Machine-learning estimates, not calculations

formula	theory	remark	work of separation W$_{sep}$ [J m⁻²]
ZnSe (110) [F$\bar{4}$3m] deposited on BiTaO$_{4}$ (010) [Pnna]	ML-predicted r2SCAN+rVV10	-	0.4
YZn (110) [Pm$\bar{3}$m] deposited on InF$_{3}$ (0001) [R$\bar{3}$c]	ML-predicted r2SCAN+rVV10	this method failed a lab check: work of separation	2.3
SrTiO$_{3}$ (110) [Pm$\bar{3}$m] deposited on BiAlO$_{3}$ (11$\bar{2}$0) [R3c]	ML-predicted r2SCAN+rVV10	-	3.1
R-3m Y2C(0001) on P-1 CaGe2O5(100)	ML-predicted r2SCAN+rVV10	this method failed a lab check: work of separation	3.2
InTe (110) [Fm$\bar{3}$m] deposited on PbSe (110) [Fm$\bar{3}$m]	ML-predicted r2SCAN+rVV10	this method failed a lab check: work of separation	0.9
LaMg$_{2}$ (100) [Fd$\bar{3}$m] deposited on CuScS$_{2}$ (11$\bar{2}$0) [P3m1]	ML-predicted r2SCAN+rVV10	this method failed a lab check: work of separation	1.8
P63/mmc Ti2GaN(0001) on P63/mmc Co(10-11)	ML-predicted r2SCAN+rVV10	-	5.3
Ta$_{3}$Al$_{2}$C (110) [P4$_{1}$32] deposited on BaTiO$_{3}$ (010) [Amm2]	ML-predicted r2SCAN+rVV10	this method failed a lab check: work of separation	2